Rough figures, taken from calculations and perturbed at random

At the approximate HSE06 level, Ti on Zr's site next to interstitial O in monoclinic ZrO2 in P21/c (remark: the host may rearrange around Ti_Zr–O_i(-3)) shows a charge-conserving binding energy for Ti_Zr(-1) + O_i(-2) → Ti_Zr–O_i(-3) of 0.51 eV. According to approximate HSE06, N on the O site paired with Y replacing a Hf atom in HfZrO4 in Pc (an ordered alloy) (remark: N_O–Y_Hf(+1) is lower with its parts further apart) has a binding energy for N_O(+2) + Y_Hf(-1) → N_O–Y_Hf(+1) of 0.29 eV.